Estimated by a model fitted to DFT

compound  method  remark  ideal work of separation [J m-2]
Im-3m Mo(100) on Fm-3m Li3Sb(100)  ML-estimated r²SCAN+rVV10  this method failed a lab check: work of separation  2.1
orthorhombic BiTi8O7(010) on rhombohedral NaTmS2(10-14)  ML-estimated r²SCAN+rVV10  this method failed a lab check: work of separation  1.1
monoclinic Ba2Bi2O5(011) on rhombohedral silver indium oxide (11-20)  ML-estimated r²SCAN+rVV10  -  1.2
rhombohedral molybdenum diboride (10-14) on monoclinic lutetium niobate (110)  ML-estimated r²SCAN+rVV10  this method failed a lab check: work of separation  1
cubic titanium carbide (100) on cubic ScPt(111)  ML-estimated r²SCAN+rVV10  -  2.3
cubic LuRh2(100) on trigonal zirconium disulfide (0001)  ML-estimated r²SCAN+rVV10  this method failed a lab check: work of separation  1.7
monoclinic tantalum trisulfide (10-2) on rhombohedral sodium yttrium sulfide (0001)  ML-estimated r²SCAN+rVV10  this method failed a lab check: work of separation  0.3
Ga(010) on TiSi2(010) (C49 structure)  ML-estimated r²SCAN+rVV10  this method has passed no lab check, and failed one on pairs that react  2.2
D0a Cu3Al(100) on monoclinic Pd5B2(201)  ML-estimated r²SCAN+rVV10  -  3.2
rhombohedral Zr3O(10-11) on tetragonal zinc germanium phosphide (100)  ML-estimated r²SCAN+rVV10  this method failed a lab check: work of separation  3.3
Pm-3m ErMg(111) on P63/mmc Ti2AlN(0001)  ML-estimated r²SCAN+rVV10  -  3.3
orthorhombic palladium monosilicide (011) on orthorhombic palladium monogermanide (011)  ML-estimated r²SCAN+rVV10  -  2.6
P21 Te2O5(001) on F-43m GaP(110)  ML-estimated r²SCAN+rVV10  -  1.1
cubic lutetium titanate (100) on orthorhombic distrontium germanide (100)  ML-estimated r²SCAN+rVV10  -  1.1
β-Co(100) on rhombohedral Sb2Te2Se(0001)  ML-estimated r²SCAN+rVV10  this method failed a lab check: work of separation  1.8
Co2Si-structured dinickel silicide (100) covered by sodium(110)  ML-estimated r²SCAN+rVV10  this method has passed no lab check, and failed one on pairs that react  1.6
P63/mmc Hf3Al3C5(0001) on F-43m GaAs(100)  ML-estimated r²SCAN+rVV10  this method failed a lab check: work of separation  2.2
P42/n Zr3Si(110) on Fm-3m ZrB12(100)  ML-estimated r²SCAN+rVV10  -  5.1
germanium dioxide (110) (rutile type) covered by zirconium(0001)  ML-estimated r²SCAN+rVV10  this method failed a lab check: a work of adhesion's change between two substrates  3.1
Fm-3m ErAs(100) on I-4 Zr3Te(110)  ML-estimated r²SCAN+rVV10  -  2.3
Fddd SrN6(011) on Fd-3m CoCr2O4(110)  ML-estimated r²SCAN+rVV10  -  1.2
hexagonal zirconium(0001) on trigonal aluminum phosphate (0001)  ML-estimated r²SCAN+rVV10  this method failed a lab check: work of separation  2.3
orthorhombic perovskite-structured lanthanum scandate (010) covered by zirconium(0001)  ML-estimated r²SCAN+rVV10  this method failed a lab check: a work of adhesion's change between two substrates  2.2
CrB-structured tantalum monoboride (101) covered by platinum(111)  ML-estimated r²SCAN+rVV10  this method has passed no lab check, and failed one on pairs that react  5.2
titanium disilicide (001) [Cmcm] on cubic Cu3Au(110)  ML-estimated r²SCAN+rVV10  -  2.8
P63/mmc Ti2GaN(0001) on I4/m Zr5Te4(100)  ML-estimated r²SCAN+rVV10  -  2
orthorhombic iridium monosilicide (011) on orthorhombic nickel germanide (001)  ML-estimated r²SCAN+rVV10  -  3.6
tetragonal tin(110) on orthorhombic ZrPtGe(100)  ML-estimated r²SCAN+rVV10  -  2.6
cubic thorium mononitride (110) on tetragonal tungsten monoboride (001)  ML-estimated r²SCAN+rVV10  -  2.6
monoclinic cobalt monogermanide (001) on orthorhombic barium iodide (101)  ML-estimated r²SCAN+rVV10  this method failed a lab check: work of separation  0.8
Pm-3m NiAl(110) on Fm-3m Rb2PtCl6(110)  ML-estimated r²SCAN+rVV10  this method failed a lab check: work of separation  0.4
cubic thallium bromide (110) on rhombohedral barium titanate (11-20)  ML-estimated r²SCAN+rVV10  -  0.9